Properties predicted by machine learning for possibly hypothetical materials

When the orthorhombic TaV₄Ga₃(001) surface [Immm, no. 71] is calculated with ML-r2SCAN, the surface energy is 2.07 J/m². When the cubic Sr₂PtGeO₆(100) surface [Fm-3m, no. 225] is calculated with ML-LDA, the surface energy is 1.46 J/m². When the orthorhombic Sr₃Zn₅(130) surface [Cmcm, no. 63] is calculated with ML-r2SCAN, the surface energy is 0.64 J/m². We ran ML-r2SCAN on the tetragonal Ag₁₆Ga₇AlB₈S₃₂(101) surface [I-4, no. 82] and found that its surface energy is 0.37 J/m². When the orthorhombic Mn₂FeRh₄Sn(010) surface [Pmmn, no. 59] is calculated with ML-r2SCAN, the surface energy is 1.79 J/m². We ran ML-r2SCAN on the tetragonal Cr₇Ir₅(100) surface [P4/mmm, no. 123] and found that its surface energy is 2.53 J/m². We ran ML-r2SCAN on the tetragonal Al₂BiAs(101) surface [I-42d, no. 122] and found that its surface energy is 0.83 J/m². When the hexagonal NaFe₂O₃(0001) surface [P6₃/mmc, no. 194] is calculated with ML-r2SCAN, the surface energy is 0.97 J/m². We ran ML-r2SCAN+rVV10 on the orthorhombic K₃NaMg₂Si₂O₈(010) surface [Pmma, no. 51] and found that its surface energy is 0.87 J/m². When the rhombohedral Zr₂Mg₃Si(10-14) surface [R-3m, no. 166] is calculated with ML-r2SCAN, the surface energy is 1.36 J/m². When the triclinic NbCd₃Ga₁₂Sb₁₂AsS₈(1-10) surface [P1, no. 1] is calculated with ML-r2SCAN, the surface energy is 0.48 J/m². When the tetragonal ThGeS(110) surface [I4/mmm, no. 139] is calculated with ML-r2SCAN, the surface energy is 0.97 J/m². We ran ML-r2SCAN on the (130) surface of Nb2Fe3 [Cmcm] and found that its surface energy is 2.52 J/m². When the tetragonal CaNi₂As₂(103) surface [I4/mmm, no. 139] is calculated with ML-r2SCAN, the surface energy is 0.64 J/m². When the cubic La₂Be₃(310) surface [I-43d, no. 220] is calculated with ML-r2SCAN, the surface energy is 0.91 J/m². We ran ML-r2SCAN on the tetragonal Ni₂Ir₂Pt₅(109) surface [I4/mmm, no. 139] and found that its surface energy is 1.94 J/m².